Estimates, from a fitted model

Columns: ML-estimated resistivity [μΩ cm]; ML-estimated highest optical mode frequency [wavenumbers]
GdPt2.91Au0.09Ge is 130, 253
MnTiP is 130, 451
Co2Mg3 is 54, 334
Ni2Ge (dinickel germanide) is 38, 288
ScGe4W3 is 130, 320
InY2Ge2 is 64, 233
Mg0.7Al0.12Co0.03Li0.15B2 is 18, 906
Sr2Os3O9 is 350, 704
FeMnScLaSi4 is 150, 436
CeNi2O2 is 120, 466
CeRh1.2Ru0.8As2 is 130, 278
PdIn2 is 8, 159
BaMn2Ni2N2 is 210, 616
LuGeCRh is 72, 706
RuBiGd is 140, 204
BaEu is 80, 78.9